Machine-learning estimates, not calculations

Crystal  Theory  Remark  Work of separation [J/m²]
Fm-3m YP(100) on P42/mnm ZnF2(110)  ML-predicted r²SCAN+rVV10  this method failed a lab check: work of separation  0.9
α-Ga(001)/cubic CoAl(100)  ML-predicted r²SCAN+rVV10  -  4.9
trigonal Co₂AlSi₂(11-20)/fcc Ni(111)  ML-predicted r²SCAN+rVV10  -  4.3
cubic Ba₃SnO(111)/wurtz-stannite Cu₂CdSiSe₄(010)  ML-predicted r²SCAN+rVV10  this method failed a lab check: work of separation  1.2